Machine-learning estimates (not calculations)

When Ba5LiCa3Nb3O16 (R-3c) is calculated with ML-DFT-r2SCAN, the bulk modulus is 104 GPa.